These calculated values have been blurred a little, so none is exact

We ran approximate HSE06 on S on O's site next to interstitial N in monoclinic HfO2 (remark: S_O–N_i(+5) can rearrange into a lower defect; S_O–N_i(+5) may not be converged; S_O–N_i can rearrange into a lower defect; N_i can rearrange into a lower defect; a level of S_O–N_i may be missing) and found that its energy released by the reaction S_O(+2) + N_i(+3) → S_O–N_i(+5) is 0.33 eV.